Machine-learning estimates, not calculations

formula & case & method & remark & result \\
\hline
monoclinic HfO2 & Ti occupying one Hf site immediately neighbouring Te at a site normally held by O & surrogate HSE06 & shallow levels aren't counted & thermodynamic charge transition level (+2/0) from the valence band 2.06 eV \\
4H-SiC & Be_Si-Zn_Si complex & ML-predicted HSE06 & shallow levels aren't counted & position of the -2/-3 level above the VBM 1.58 eV \\